Surrogate-model predictions

We ran surrogate r2SCAN+rVV10 on cubic TbMg(110) on a tetragonal AgAlTe2(101) substrate (remark: this method failed a lab check: work of separation) and found that its interfacial work of separation is 1.48 J m⁻². When tetragonal W2B(001) on a tetragonal Sr2ZnN2(001) substrate is calculated with surrogate r2SCAN+rVV10 (remark: this method failed a lab check: work of separation), the interfacial work of separation is 2.29 J m⁻².